Estimates, from a fitted model

For each compound: ML-estimated electrical resistivity [μΩ·cm]; ML-estimated heat conductivity [W/(m K)]; ML-estimated Youngs modulus [GPa]
TmFe₂B₂C 104 14.0 220
Ba2Re2O7 164 2.75 170
YPRh 148 7.6 170
LaMnAl₃ 81 4.46 130
LaNi₂Al 46.6 18.8 80
AuLuP 82 2.78 130
Ba₂O 63 5.4 16
Si₂Fe₁₇C₄ 144 8.6 210
ScGaHo 121 6.4 100
Pd0.7275Rh0.2425As2 103 5.1 170
GdAl₁.₅Si₀.₅ 74 11.3 140
CePtIn₁.₀₇Zn₂.₉₃ 39.8 20.3 120
LiPCo 73 15.7 120
Zr₄AlN₃ 120 10.5 270
KNi₂Sb₂ 57 15.1 41
Cu₃Tl₂ 21.3 35.5 63
SrNdAl₄Si₂ 53 16.7 110
NdGeIr 175 5.1 120
CaB2Ir3 40.3 25.8 300
Co₂CrGe 97 15.2 230
Sr₆Ti₂Ge₅ 164 1.51 69
NdAl₄Si₂Au 44.1 19.9 120
YAsSe 295 2.19 110
hexagonal TmNi₀.₀₂Cu₀.₉₈Al (P6̄2m, No. 189) 36.7 22.2 120
tetragonal Sn₀.₈₅Si₀.₁₅ (I4₁/amd, No. 141) 18.1 42.8 58
Hf₆N₅S 46.4 25.0 330
CeAl₁.₂Ga₁.₈Pt 57 15.4 130
HfGa₁₂ 32.6 24.0 80
TmP₁₂Os₄ 395 6.2 260
CeB₄Mo 90 13.1 360
RbEuFe₄As₃.₂Sb₀.₈ 214 2.01 80
NdRhIn 65 13.0 90